Machine-learning estimates, not calculations

formula & functional & remark & work of separation [J/m²] \\
\hline
hexagonal Na₃P(0001) on a hexagonal MoSe₂(0001) substrate & estimated r²SCAN+rVV10 & - & 0.41 \\
I4/mmm MoSi2(001) on Pnma BiF3(010) & estimated r²SCAN+rVV10 & this method failed a lab check: work of separation & 1.24 \\
rhombohedral Ti₅Al₂C₃(0001) on a cubic SiGe(110) substrate & estimated r²SCAN+rVV10 & this method failed a lab check: work of separation & 3.84 \\
Pm-3m HoRh(100) on Pm-3m LaMg(110) & estimated r²SCAN+rVV10 & - & 3.17 \\
hexagonal ScB₂(112̄0) on a kesterite-type Cu₂ZnSnS₄(100) substrate & estimated r²SCAN+rVV10 & this method failed a lab check: work of separation & 2.22 \\
I-43d Y2C3(110) on P-6m2 MoC(10-10) & estimated r²SCAN+rVV10 & - & 3.25 \\
trigonal Sc₂C(0001) on a hexagonal Hf(0001) substrate & estimated r²SCAN+rVV10 & - & 3.39 \\
tetragonal Ba₃In₂O₆(001) on a cubic ScPdSb(100) substrate & estimated r²SCAN+rVV10 & - & 0.76 \\